According to ML-r2SCAN with HSE06 band edges, F on Te's site in LiGaTe2 (space group I-42d) (remark: further charges may be stable) has a (+1/0) thermodynamic transition level above the valence band edge of 1.0 eV.
At the ML-HSE06 hybrid DFT level, a lithium-on-strontium substitution (Li(Sr)) in tetragonal WSrO4 (space group I4_1/a) (remark: further charges may be stable) shows a (+1/0) thermodynamic transition level above the valence band edge of 0.5 eV.
According to ML-r2SCAN with HSE06 band edges, interstitial O in BaGeO3 (space group C2/c) (remark: further charges may be stable) has a (+1/0) thermodynamic transition level above the valence band edge of 1.1 eV.
According to ML-HSE06 hybrid DFT, La on Sr's site in Sr6TiO8 (space group Fm-3m) (remark: further charges may be stable) has a (+1/0) thermodynamic transition level above the valence band edge of 3.8 eV.
According to ML-r2SCAN with HSE06 band edges, a carbon-on-nitrogen substitution (C(N)) in tetragonal Hf2TeN2 (space group I4/mmm) (remark: further charges may be stable) has a (+1/0) thermodynamic transition level above the valence band edge of 0.0 eV.
According to ML-HSE06 hybrid DFT, a missing copper atom (v(Cu)) in hexagonal CuTb3SiTe7 (space group P6_3) (remark: further charges may be stable; 4f levels left out) has a (+1/0) thermodynamic transition level above the valence band edge of 0.0 eV.
According to ML-HSE06 hybrid DFT, interstitial F in Pb2ZnF6 (space group P42/ncm) (remark: further charges may be stable) has a (+1/0) thermodynamic transition level above the valence band edge of 0.7 eV.
According to ML-HSE06 hybrid DFT, Hf on Y's site in YScAs2O8 (space group P21/c) (remark: further charges may be stable) has a (+1/0) thermodynamic transition level above the valence band edge of 4.6 eV.